Within ML-HSE, amorphous Mg51Si49 oxynitride with 27% N (remark: a learned potential made the glass) is found to have a predicted E_gap (incl. tail states) of 4.2 eV.
Mn4GaC2P (P-6m2) was studied in ML-r²SCAN, where its predicted E_gap equals 0.0 eV.
In0.125Ga0.875As0.5625Sb0.4375/InAsP (75% P), coherently strained to (001)-oriented GaAs was studied in ML-HSE06+SOC (remark: this method failed a lab check), where its conduction band offset ΔEc (positive if lower in the first layer) equals -0.3 eV.
Within ML-r²SCAN, Sc3CoC4 on BP(001) is found to have an interfacial energy σ of 0.5 J/m2.
Within ML-HSE, La3BiTe2 (P-3m1) is found to have a predicted E_gap of 0.0 eV.
Within ML-HSE, the (010) surface of RuBiS (P21/c) (from the bulk band edges) is found to have an IP of 5.0 eV.
Within ML-HSE, the (10-14) surface of CsBe2(BO3)F2 (R32) (from the bulk band edges) is found to have an IP of 8.6 eV.
Within an ML model of a learned potential, amorphous Si55La21Ta19Al5 oxide is found to have a mass density (ρ) of 4.2 g/cm3.